{"formula": "Nb12MoN14", "sg": "C2221", "case": "(100) surface", "xc": "ML-r2SCAN meta-GGA", "electron work function [eV]": 3.6}
{"formula": "Co1 O6 Pb1 Ru1", "sg": "P312, #149", "xc": "ML-r2SCANh", "formation energy from the elements [eV atom⁻¹]": -1.1}
{"formula": "Pt", "case": "dilute solid solution of iron", "xc": "ML-r2SCAN meta-GGA", "E_sol relative to the pure solute element [eV]": -1.4}
{"formula": "Sr0.5Ca0.5SnO3/Sr0.5Pb0.5ZrO3 on PbZr0.75Sn0.25O3(001)", "xc": "an ML model of a dielectric-dependent hybrid+SOC", "remark": "this method failed a lab check", "valence band offset of Sr0.5Ca0.5SnO3 with respect to Sr0.5Pb0.5ZrO3 [eV]": -1.4}
{"formula": "Al1 I8 Ta1", "sg": "Cmcm, #63", "case": "(101) surface plane", "xc": "ML-RPBE", "OH adsorption energy (RPBE) [eV]": 1.0}
{"formula": "melt-quenched amorphous ZrO2-HfO2-La2O3-Y2O3 (33.3 mol% HfO2, 7.8 mol% La2O3 and 3.3 mol% Y2O3, balance ZrO2)", "xc": "ML-r2SCAN+rVV10", "remark": "a learned potential made the glass", "elastic modulus (E) [GPa]": 129}
{"formula": "Ba1 C2 Si2", "sg": "R-3m, #166", "xc": "ML-r2SCAN+rVV10", "plasma frequency ωp [eV]": 2.8}
{"formula": "Cu", "sg": "Fm-3m", "case": "dilute Co solute", "xc": "ML-r2SCAN meta-GGA", "E_sol relative to the pure solute element [eV]": 0.5}
{"formula": "K2 O8 P2 Rb1 Y1", "sg": "P-3m1, #164", "xc": "ML-r2SCAN meta-GGA", "predicted band gap [eV]": 5.7}
{"formula": "melt-quenched amorphous As42Ge16Se13Te29", "xc": "an ML model of a learned potential", "density [g/cm³]": 4.9}
{"formula": "amorphous As82Mg18 oxynitride with 40% N", "xc": "ML-r2SCAN meta-GGA", "remark": "a learned potential made the glass", "predicted bandgap with tail states [eV]": 2.5}
{"formula": "Ge1 Nd2 S1", "sg": "C2/c, #15", "case": "neutral vacant Nd site, Nd-rich chemical potentials", "xc": "ML-r2SCAN meta-GGA", "formation enthalpy [eV]": 5.0}
{"formula": "crystalline W3Ir on an a-HfSiO4 substrate", "xc": "ML-r2SCAN meta-GGA", "remark": "a learned potential made the glass; this method failed a lab check", "Φm,eff [eV]": 4.6}
{"formula": "ReO2F3", "sg": "Cmce", "case": "(110) surface", "xc": "ML-r2SCAN+rVV10", "surface energy per unit area [J/m2]": 0.1}
{"formula": "B1 Ba3 O3 P1", "sg": "P63/mmc, #194", "case": "F substituting for O", "xc": "ML-r2SCAN with HSE06 band edges", "remark": "further charges may be stable", "acceptor level (0/-1) above Ev [eV]": 2.0}
{"formula": "RhPdIn2", "sg": "Fm-3m", "case": "(110) surface", "xc": "ML-RPBE", "DFT (RPBE) adsorption energy for N* [eV]": 1.4}
{"formula": "Ag1 Bi1 O6 Pt1 Sn1", "sg": "R3, #146", "xc": "ML-r2SCAN meta-GGA", "shear elastic modulus [GPa]": 49}
{"formula": "MoSeS", "sg": "P-3m1", "case": "N on S's site", "xc": "ML-r2SCAN+rVV10 with HSE06 band edges", "remark": "further charges may be stable", "acceptor level (0/-1) above Ev [eV]": 0.2}
{"formula": "C4 Sc4 Ti1", "sg": "P63mc, #186", "case": "neutral vacant Sc site, Sc-rich chemical potentials", "xc": "ML-r2SCAN meta-GGA", "formation enthalpy [eV]": 5.2}
{"formula": "Ba(110)/HfGeO4(001) (scheelite structure) interface", "xc": "ML-r2SCAN+rVV10 with HSE06 band edges", "ΦBn [eV]": 1.3}
{"formula": "Ge3 Sr5", "sg": "C2/m, #12", "case": "(010) surface plane", "xc": "ML-r2SCAN meta-GGA", "surface energy per unit area [J/m2]": 0.7}
{"formula": "Al3 Ir4 Zn1", "sg": "Pm, #6", "xc": "ML-HSE06 hybrid DFT", "predicted band gap [eV]": 0.0}
{"formula": "In1 Ir1 Ti2", "sg": "P4/mmm, #123", "xc": "ML-HSE06 hybrid DFT", "predicted band gap [eV]": 0.0}
{"formula": "C3 Ge3 Ti4 W2", "sg": "C2/c, #15", "case": "(110) surface plane", "xc": "ML-DFT (PBEsol)", "electron work function [eV]": 4.1}